{"formula": "MgPdPt2O6", "sg": "#65", "xc": "ML-r2SCAN", "high-frequency dielectric constant": 8.4}